Estimated by a model fitted to DFT

We ran ML-predicted HSE06 on the P-on-Ga substitution adjacent to one Sc atom in place of a host In atom in crystalline InGaZnO4, with Ga and Zn ordered in rows and found that its binding energy associated with P_Ga(+2) + Sc_In(0) → P_Ga–Sc_In(+2) is 0.09 eV.
When an iron atom occupying a tungsten site paired with selenium replacing a sulfur atom in tungstenite (WS2) in P63/mmc is calculated with ML-predicted HSE06, the binding energy, neutral complex from neutral partners is 0.01 eV.
When a substitutional tantalum impurity at the hafnium site next to interstitial vanadium in o-hafnia in Pca2$_{1}$, #29 is calculated with ML-predicted HSE06 hybrid DFT (remark: shallow levels aren't counted), the (-4/-5) transition level above the valence band is 5.83 eV.
We ran estimated r2SCAN on Ga migration by the interstitial mechanism in Y3Al5O12 in Ia-3d (garnet, charge +3) and found that its diffusion barrier is 0.83 eV.